{"formula": "rhombohedral Cs₂Mg₃V₂Cl₁₂", "sg": "#166", "xc": "ML-evGW0", "estimated E_gap [eV]": 5.40}
{"formula": "La2Y3SbAsP3", "sg": "P-3m1", "case": "La and P on each other's sites, charge: 0", "xc": "ML-r2SCAN+rVV10", "E_f (close antisite pair) [eV]": 5.75}
{"formula": "orthorhombic Ba₃Ru₄Ga₄", "sg": "#71", "xc": "ML-r²SCAN", "E_form [eV per atom]": -0.19}
{"formula": "amorphous Ge14In47Se39", "xc": "ML-r²SCAN", "remark": "a learned potential made the glass", "static dielectric constant": 26.2}